Estimated by a model fitted to DFT

estimated r²SCAN+rVV10 gives cubic AuZn(110)/cubic LaNi2(110) a work of separation of 2.89 J/m².

estimated r²SCAN+rVV10 predicts that cubic CoSi2(110)/hexagonal NdGa2(0001) has a work of separation of 3.1 J/m².

estimated r²SCAN+rVV10 gives tetragonal Mo5Ge3(100)/cubic BaTe(100) (remark: this method failed a lab check: work of separation) a work of separation of 1.04 J/m².

estimated r²SCAN+rVV10 gives orthorhombic V3B4(001)/face-centered cubic Pd(100) a work of separation of 4.64 J/m².

estimated r²SCAN+rVV10 predicts that I4/mmm TiAl3(101) on I4/mmm Na2HgO2(001) (remark: this method failed a lab check: work of separation) has a work of separation of 1.27 J/m².

estimated r²SCAN+rVV10 predicts that Pt(111) on Ca-ended CaSnO3(010) (orthorhombic perovskite structure) (remark: this method failed a lab check: a work of adhesion's change between two substrates) has a work of separation of 1.24 J/m².

estimated r²SCAN+rVV10 predicts that cubic LaRu2(111)/cubic PbTe(100) (remark: this method failed a lab check: work of separation) has a work of separation of 1.77 J/m².

estimated r²SCAN+rVV10 gives face-centered cubic Ac(110)/orthorhombic perovskite YScO3(100) (remark: this method failed a lab check: work of separation) a work of separation of 1.32 J/m².

estimated r²SCAN+rVV10 gives hexagonal Zr5Al3C(10-10)/cubic BaMoO3(110) a work of separation of 2.4 J/m².

estimated r²SCAN+rVV10 predicts that kesterite-type Cu2ZnGeTe4(100)/orthorhombic Sr2Nb2O7(010) has a work of separation of 0.21 J/m².

estimated r²SCAN+rVV10 predicts that cubic Laves phase HfMo2(110)/tetragonal CoPt(100) has a work of separation of 5.45 J/m².

estimated r²SCAN+rVV10 gives P-62m Pd2Si(0001) on P63/m Nb3S4(11-20) a work of separation of 1.31 J/m².